{"compound": "Zr(0001) coating on brookite-type TiO₂(110)", "method": "ML-r²SCAN+rVV10", "remark": "this method failed a lab check", "work of separation W_sep [J m⁻²]": 2.94}
{"compound": "La(001) coating on LaB₆(111)", "method": "ML-r²SCAN+rVV10", "remark": "this method failed a lab check", "work of separation W_sep [J m⁻²]": 1.99}
{"compound": "Cu₃Au(111) coating on diamond-type C(111)", "method": "ML-r²SCAN+rVV10", "remark": "this method failed a lab check", "work of separation W_sep [J m⁻²]": 1.20}
{"compound": "Cu(111) on YTaO4(−111) (M′-fergusonite structure)", "method": "ML-r²SCAN+rVV10", "remark": "this method failed a lab check", "work of separation W_sep [J m⁻²]": 0.81}